Machine-learning estimates, not calculations

According to estimated r2SCAN, interstitial Re atoms in charge state -1 in germanium has a migration barrier of 1.02 eV.
According to ML-r2SCAN, Au_C + V_C complex [+1] in SiC in P63mc (4H) has a migration barrier of 4.11 eV.
According to estimated r2SCAN, O_Te + V_Te complex, q = 0 in ZnTe (zinc-blende) has a kinetic barrier to long-range diffusion of 2.08 eV.
At the ML-HSE06 level, Si migration by the vacancy mechanism in CaF2 in Fm-3m (fluorite-type, on Ca's site, paired with a vacancy of Ca, charge 0) shows a migration barrier of 1.97 eV.